Values estimated by a neural network for possibly hypothetical materials.

## amorphous Ge<sub>15</sub>Se<sub>14</sub>S<sub>71</sub> (at.%)
ML-r²SCAN+rVV10 results
remark: a learned potential made the glass
material density: 2.62 g/cc

## amorphous (Bi<sub>2</sub>O<sub>3</sub>)<sub>0.722</sub>(Ga<sub>2</sub>O<sub>3</sub>)<sub>0.13</sub>(GeO<sub>2</sub>)<sub>0.148</sub>
ML-r²SCAN+rVV10 results
remark: a learned potential made the glass
material density: 7.79 g/cc

## amorphous Mg<sub>62</sub>Fe<sub>38</sub> (at.%)
ML-r2SCAN meta-GGA results
remark: a learned potential made the glass
material density: 3.38 g/cc

## amorphous Ta<sub>0.6</sub>Al<sub>0.23</sub>In<sub>0.17</sub>O<sub>0.84</sub>N<sub>0.84</sub>
ML-r²SCAN+rVV10 results
remark: a learned potential made the glass
material density: 7.79 g/cc

## amorphous Hf<sub>0.83</sub>Sr<sub>0.09</sub>Si<sub>0.08</sub>O<sub>1.486</sub>N<sub>0.283</sub>
ML-r²SCAN+rVV10 results
remark: a learned potential made the glass
material density: 8.63 g/cc

## amorphous Hf<sub>28</sub>Zn<sub>20</sub>Ge<sub>30</sub>Se<sub>22</sub> (at.%)
ML-r²SCAN+rVV10 results
remark: a learned potential made the glass
material density: 8.45 g/cc

## amorphous Ni61Ba27Ti12 oxynitride with 46% N
ML-r²SCAN+rVV10 results
remark: a learned potential made the glass
material density: 5.40 g/cc

## amorphous W72Zr28
ML-r2SCAN meta-GGA results
remark: a learned potential made the glass
material density: 14.44 g/cc

## amorphous Hf<sub>0.58</sub>Si<sub>0.42</sub>O<sub>1.31</sub>N<sub>0.46</sub>
ML-r²SCAN+rVV10 results
remark: a learned potential made the glass
material density: 6.84 g/cc

## amorphous B<sub>0.42</sub>Mg<sub>0.3</sub>Hf<sub>0.28</sub>O<sub>1.217</sub>N<sub>0.182</sub>
ML-r²SCAN+rVV10 results
remark: a learned potential made the glass
material density: 5.07 g/cc

## amorphous Si33Al27K25Ca15 oxide
ML-r²SCAN+rVV10 results
remark: a learned potential made the glass
material density: 2.50 g/cc

## amorphous Ge<sub>38</sub>Sb<sub>26</sub>Te<sub>36</sub> (at.%)
ML-r²SCAN+rVV10 results
remark: a learned potential made the glass
material density: 5.68 g/cc